a Pt<sub>4</sub>Pd<sub>2</sub>Zn<sub>8</sub>Mn(1 0 0) slab [C2/m] was studied in ML-r²SCAN+rVV10, where its work function equals 4.44 eV.